Machine-learning estimates, not calculations

At the surrogate HSE06 level, a Ca atom occupying a Hf lattice site neighboring interstitial K in baddeleyite-type HfO<sub>2</sub> shows a pair binding energy (Fermi level at the host's own trapped hole's level, positive if bound) of 0.39 eV.